{"compound": "P63/mmc TiSe(10-10) on F-43m ScPdSb(110)", "method": "ML-r2SCAN+rVV10", "remark": "this method failed a lab check", "ideal work of separation [J m-2]": 1.26}
{"compound": "Th3N4", "space_group": "P63/m", "method": "ML-r²SCAN", "shear modulus [GPa]": 42.3}
{"compound": "ordered Sr0.5Ca0.5Au2Sn", "space_group": "P-6m2", "method": "ML-r²SCAN", "K_0 [GPa]": 63}
{"compound": "ML MoSe2 on a NbN(100) electrode", "method": "ML-r2SCAN+rVV10", "work of adhesion W_adh for rigid separation [J m-2]": 1.05}